Approximate values from a learned model for possibly hypothetical materials (not simulated directly):

At the ML-r2SCAN level, Ga and Au on each other's sites in Mg2Au8Ga (space group Immm) (charge: 0) shows an energy to exchange two nearby atoms of 0.29 eV.
According to ML-r2SCAN, the Mg_Ti–Ti_Mg double antisite in Mg2TiRh5N2 (space group P4/mbm, tetragonal) (charge: 0) has an energy to exchange two nearby atoms of 0.17 eV.
According to ML-r2SCAN+U, Hf and As on each other's sites in TlHfO(AsO4) (space group P21/c) (charge: 0) has an energy to exchange two nearby atoms of 2.50 eV.
At the ML-r2SCAN level, Cr and Mn on each other's sites in Mn2CrO4 (space group C2/c) (charge: 0) shows an energy to exchange two nearby atoms of 0.61 eV.
At the ML-r2SCAN level, the Al_Mg–Mg_Al double antisite in MgAl2SiSb4 (space group I-42m, tetragonal) (charge: 0) shows an energy to exchange two nearby atoms of 0.15 eV.
At the ML-r2SCAN level, the Ti_Si–Si_Ti double antisite in TiSi2Se3O3 (space group Pbca, orthorhombic) (charge: 0) shows an energy to exchange two nearby atoms of 1.81 eV.
According to ML-r2SCAN, the Si_Sn–Sn_Si double antisite in SiSn2 (space group Fm-3m, cubic) (charge: 0) has an energy to exchange two nearby atoms of 0.01 eV.
According to ML-r2SCAN+U, the Mg_Ni–Ni_Mg double antisite in Mg3NiO4 (space group Pm-3m, cubic) (charge: 0) has an energy to exchange two nearby atoms of 0.13 eV.
According to ML-r2SCAN+U+rVV10, Mo and V on each other's sites in VMoO5 (space group P4/n) (charge: 0) has an energy to exchange two nearby atoms of 0.22 eV.
At the ML-r2SCAN level, the Al_Te–Te_Al double antisite in Zr5Al2Te2 (space group Cmce, orthorhombic) (charge: 0) shows an energy to exchange two nearby atoms of 1.31 eV.
At the ML-r2SCAN level, Sb and Ca on each other's sites in TlCaSbO (space group P4/nmm) (charge: 0) shows an energy to exchange two nearby atoms of 3.81 eV.
At the ML-r2SCAN+rVV10 level, Se and Zn on each other's sites in ZnSe (space group P63mc) (charge: 0) shows an energy to exchange two nearby atoms of 5.98 eV.